Surrogate-model predictions

Crystal, Symmetry, Case, Theory, Remark, Result
quartz-type GeO2, -, Mg atom occupying a Ge site beside a Be atom occupying a Ge site, ML-estimated HSE06, -, neutral binding energy 2.06 eV
"SiGe, ordered as zinc blende (the real alloy is random)", -, nearest-neighbor pair of a chromium atom at an interstitial site and a V_Ge vacancy, ML-estimated HSE06, shallow levels aren't counted, 0/-1 charge-state transition energy above the VBM 0.52 eV
GaAs, F-43m, "S_As–V_As complex [0], zinc-blende", ML-estimated r2SCAN, -, kinetic barrier to long-range diffusion 2.55 eV
β-Ga2O3, C2/m, Ti on Ga's site next to interstitial Cu, ML-predicted HSE06, -, "binding energy, neutral complex from neutral partners 0.16 eV"